formula	symmetry	functional	resistivity at 300 K [μΩ cm]
In2Ti9N8	R-3m	ML-DFT-r2SCAN	60